{"formula": "orthorhombic Ru2FCl5", "sg": "Pmmn, no. 59", "xc": "ML-r²SCAN+rVV10", "transport spin polarization Pt [%]": -43}
{"formula": "triclinic CsCoTcHS2O4", "sg": "P-1, no. 2", "xc": "ML-r²SCAN", "max. atomic-sphere spin moment ms [μ_B]": 2.36}
{"formula": "tetragonal Mg14SnVO16", "sg": "P4/mmm, no. 123", "xc": "ML-HSE", "birefringence": 0.032}
{"formula": "orthorhombic Fr2NaInAs2", "sg": "Ibam, no. 72", "case": "evaluated at temperature T = 300 K", "xc": "ML-r²SCAN+rVV10", "κ_lat (c axis) [W/(m·K)]": 1.32}
{"formula": "amorphous N38Si62 at 2.539 g/cm³", "xc": "ML-r²SCAN+rVV10", "remark": "a learned potential made the glass; the potential biases the coordination", "average coordination number": 3.5}
{"formula": "Pnnm NiSb2(010) on top of P4/mmm Ba2Nb5O9(001)", "xc": "ML-r²SCAN+rVV10", "contact potential difference Φ(NiSb2) − Φ(Ba2Nb5O9) [eV]": 2.22}
{"formula": "orthorhombic Y3MgSiSn", "sg": "Pmn2_1, no. 31", "xc": "ML-r²SCAN", "ε″ (interband, 1.5 eV)": 16.7}
{"formula": "tetragonal ZnTiIr2", "sg": "P4/mmm, no. 123", "xc": "ML-r²SCAN", "reflectivity (633 nm) [%]": 54.8}
{"formula": "orthorhombic CuMgO2", "sg": "Cmmm, no. 65", "xc": "ML-r²SCAN+U", "net magnetic moment μ [Bohr magnetons per atom]": 0.000}
{"formula": "trigonal SrIrSnO6", "sg": "P312, no. 149", "xc": "ML-r²SCAN", "phonon free energy Fph(1000 K) [meV per atom]": -233}
{"formula": "VSb2 on GaN(0001)", "xc": "ML-r²SCAN with HSE06 band edges", "remark": "this method failed a lab check", "p-type barrier height [eV]": 2.65}
{"formula": "triclinic Mn3Cr2Ti(ZnO4)6", "sg": "P1, no. 1", "xc": "ML-r²SCAN+U", "energy separation to the next valence band of the same spin [eV]": 0.065}
{"formula": "orthorhombic HoOs2B2", "sg": "Fddd, no. 70", "xc": "ML-r²SCAN", "localised surface plasmon Q factor (−ε1/ε2) for 633 nm light": 0.00}
{"formula": "Pbcn Mo2C(010) on Fm-3m LaP(100)", "xc": "ML-r²SCAN+rVV10 with HSE06 band edges", "remark": "this method failed a lab check", "p-type barrier height [eV]": 0.51}
{"formula": "orthorhombic Na2CaZnAs2", "sg": "Pmc2_1, no. 26", "xc": "ML-HSE", "predicted direct band gap with SOC [eV]": 0.93}
{"formula": "hexagonal Ni2InSi", "sg": "P6_3/mmc, no. 194", "xc": "ML-r²SCAN", "mass density [g cm⁻³]": 7.74}